Machine-learning estimates, not calculations

trigonal CaIr2P2(0001)/calcium ferrite-type SrIn2O4(100) / ML-predicted r2SCAN+rVV10 / work of separation: 2.27 J/m²
TiAl3-type NbGa3(001)/β-Co(100) / ML-predicted r2SCAN+rVV10 / work of separation: 3.56 J/m²
orthorhombic LaInO3(110)/rhombohedral Ba3As2O8(0001) / ML-predicted r2SCAN+rVV10 / work of separation: 0.99 J/m²
cubic YH2(110)/brownmillerite Ca2Al2O5(010) / ML-predicted r2SCAN+rVV10 (remark: this method failed a lab check: work of separation) / work of separation: 1.67 J/m²